A fitted model's guesses for known or invented materials.

Calculations on a (101̄) slab of Ba₂Sn₃S₈ in C2/m with ML-DFT (r2SCAN) yield an ionization potential of 5.8 eV.
With ML-DFT (r2SCAN), we obtain for a (110) slab of Na₃BaCr₄O₁₂ in Im3̄ a surface energy of 0.8 J/m2.
Calculations on the (11-21) surface of CaHf2B6 in P6/mmm with ML-DFT (r2SCAN) yield a work function of 3.5 eV.
With ML-r2SCAN+rVV10, we obtain for a neutral Te vacancy in MgMn3Te4 in P-43m (Te-rich) a formation energy of 3.9 eV.
With ML-DFT (r2SCAN), we obtain for InTa₂S₄ in Pmm2 a formation energy of -1.1 eV/atom.
Calculations on a (210) slab of AlZn in P2₁3 with ML-DFT (r2SCAN) yield a work function of 4.2 eV.
Calculations on Pm3̄m RuAl(110)/P3₁21 AlAsO₄(011̄2) with ML-r2SCAN+rVV10 with HSE06 band edges (remark: this method failed a lab check) yield an electron barrier of 1.6 eV.
Calculations on SiSr(PO₄)₂ in P2₁/m (at 300 K) with ML-r2SCAN+U yield an isotopically pure lattice thermal conductivity of 4 W/(m K).
With ML-DFT (r2SCAN), we obtain for Zr₄ScPdRh₂ in P4/mmm a plasma frequency of 4.2 eV.
With ML-r2SCAN with HSE06 band edges, we obtain for a scandium atom occupying a barium lattice site (ScBa) in BaZnPF in P4/nmm (remark: further charges may be stable) a transition level above valence band (+1/0) of 1.3 eV.
Calculations on the (311) surface of TaMoB in Pmma with ML-DFT (r2SCAN) yield a work function of 4.6 eV.
Calculations on V_S migration in ScInSeS in C2/c (ion charge: -2, path: the easiest) with ML-HSE06 on a learned potential's paths yield a migration barrier of 1.3 eV.
Calculations on the K(110)/ζ-Fe2N-structured Mo₂C(110) interface with ML-r2SCAN+rVV10 (remark: this method failed a lab check) yield a work of separation of 1.2 J/m².
With ML-r2SCAN+rVV10, we obtain for C10H13BrO2 in P21 a hole mass of 9 m_e.
Calculations on LiZnPO₄ in P6₃ with ML-DFT (r2SCAN) yield an electronic permittivity of 2.6.
With ML-r2SCAN+rVV10, we obtain for the Ta(100)/single-layer HfS₂ contact a unrelaxed work of separation of 2.9 J/m².
Calculations on Pt₃PdAg in P1̄ with ML-DFT (r2SCAN) yield a predicted band gap of 0.0 eV.
With ML-DFT (r2SCAN), we obtain for a (001) slab of Rb₂BeF₄ in Pnma an ionization potential of 7.0 eV.
Calculations on SrLaMgNbO₆ in P2₁ with ML-HSE06, on the structure from r2SCAN yield an electronic permittivity of 4.1.
With ML-DFT (r2SCAN), we obtain for HfSiO₄ covered by crystalline WYC₂ (remark: a learned potential made the glass) a unrelaxed work of separation of 2.0 J/m².
Calculations on the NbC(100)/single-layer ZrNCl contact with ML-r2SCAN+rVV10 yield a unrelaxed work of separation of 0.6 J/m².
Calculations on Hg₃(AsO₄)Cl in P2₁3 with ML-DFT (r2SCAN) yield a formation energy of -0.9 eV/atom.
With ML-DFT (r2SCAN), we obtain for non-crystalline Si₀.₅₃B₀.₄₇O₀.₄₅₁N₀.₈₇₆ (remark: a learned potential made the glass) a static dielectric constant of 5.9.
With ML-DFT (r2SCAN), we obtain for a single Ir ↔ Zn site swap in BaIr₂Zn₂ in P2₁/c (charge: 0) an energy to exchange two nearby atoms of 1.0 eV.
Calculations on F4̄3m AlAs(110) on a Pm3̄m PdCu₃(110) substrate, fit 3 with ML-r2SCAN+rVV10 (remark: this method failed a lab check) yield a work of separation of 2.2 J/m².
Calculations on F4̄3m BN(110) on a P4₂/mnm ZnF₂(100) substrate with ML-r2SCAN+rVV10 (remark: this method failed a lab check) yield a work of separation of 1.6 J/m².
With ML-DFT (r2SCAN), we obtain for amorphous Hf53La35P12 oxide (remark: a learned potential made the glass) a static dielectric constant of 19.
With ML-r2SCAN+rVV10, we obtain for amorphous Hf52Al35B13 oxide (remark: a learned potential made the glass) a Young's modulus of 143 GPa.
Calculations on the KNb₀.₅Ta₀.₅O₃/Sr₀.₅Ca₀.₅Sn₀.₇₅Ge₀.₂₅O₃ heterojunction grown on SrTiO₃(001) with an ML model of a dielectric-dependent hybrid + spin-orbit coupling (remark: this method failed a lab check) yield a hole barrier from the first layer into the second of 0.4 eV.
Calculations on a (112̄0) slab of CaLa₂CoO₆ in R3̄ with ML-r2SCAN+U yield a surface energy of 1.1 J/m2.
With ML-RPBE, we obtain for a (0001) slab of Ir₃Zn₂Al in P3̄m1 an adsorption energy of H by RPBE of -0.5 eV.
With ML-r2SCAN+rVV10, we obtain for C2/m MgMoO₄(110) on a Cmcm TiSi₂(010) substrate (remark: this method failed a lab check) a work of separation of 1.4 J/m².